Rough figures, taken from calculations and perturbed at random

SiC, Mn_int in charge state +2, 4H, unpaired electrons: 5 by approximate r2SCAN -> energy barrier for diffusion (excluding formation) (within the (0 0 1) plane) 2.33 eV
monoclinic ZrO2, La_Zr with a neighbouring V_Zr in charge state -5 by approximate r2SCAN -> kinetic barrier to long-range diffusion (along [0 0 1]) 2.53 eV